crystal	space group	case	functional	result
monoclinic Ba3Np2US9	P2_1, #4	temperature: 300 K	ML-r2SCAN+rVV10	lattice contribution to thermal conductivity in the isotopically pure limit 1.14 W/(m·K)
orthorhombic Ca2Sc2GaBS8	Imma, #74	-	ML-DFT (r2SCAN)	mean κ_lat at room temperature with no phonon–isotope scattering (r2SCAN phonon BTE) 2.66 W/(m·K)
triclinic Li2CaMgCo2F12	P-1, #2	temperature: 300 K	ML-r2SCAN+U	lattice contribution to thermal conductivity in the isotopically pure limit 2.47 W/(m·K)
LuGaCr2O6	R3	at 300 K	ML-r2SCAN+U	lattice contribution to thermal conductivity in the isotopically pure limit 11.1 W/(m·K)
cubic TiAuTl	F-43m, #216	temperature: 300	ML-DFT (r2SCAN)	mean κ_lat at room temperature with no phonon–isotope scattering (r2SCAN phonon BTE) 8.6 W/(m·K)
monoclinic CaMoSe2S2	Pm, #6	temperature: 300	ML-r2SCAN+rVV10	mean κ_lat at room temperature with no phonon–isotope scattering (r2SCAN phonon BTE) 1.51 W/(m·K)
triclinic Na7TaO6	P1, #1	temperature: 300	ML-DFT (r2SCAN)	mean κ_lat at room temperature with no phonon–isotope scattering (r2SCAN phonon BTE) 2.09 W/(m·K)
monoclinic KBi(CO3)2	P2_1, #4	temperature: 300 K	ML-DFT (r2SCAN)	lattice contribution to thermal conductivity in the isotopically pure limit 0.87 W/(m·K)